crystal & symmetry & system & functional & remark & result \\
\hline
BeTe(001)/Pt$_{3}$Si interface & - & - & ML-r2SCAN & - & interfacial energy 0.66 J/m^2 \\
amorphous Si45Mg28Co27 oxide & - & - & ML-r²SCAN+rVV10 & a learned potential made the glass & per-atom formation energy -2.72 eV per atom \\
HfCrNi$_{2}$Rh$_{2}$Ga$_{2}$ & No. 8 & - & ML-r2SCAN & - & E$_{form}$ -0.53 eV per atom \\
Li4GdLu3Mg4N8 & P3m1 & N on Gd's site & ML-r²SCAN with HSE06 band edges & further charges may be stable & acceptor level (0/−) above E$_{v}$ 1.45 eV \\
CsC$_{2}$AsH$_{6}$O$_{2}$ & No. 15 & - & ML-r2SCAN & - & high-frequency relative permittivity 2.45 \\
Lu$_{5}$O$_{7}$ & No. 12 & - & ML-r2SCAN & - & electrical resistivity at 300 K 50 micro-ohm cm \\
(10$\bar{1}$4)-oriented SrMg(CO$_{3}$)$_{2}$ surface & No. 166 & from the bulk band edges & ML-HSE06 & - & ionization energy 7.23 eV \\
HfTi3N2 & Amm2 & (011) surface & ML-r2SCAN & - & E$_{surf}$ 2.42 J/m^2 \\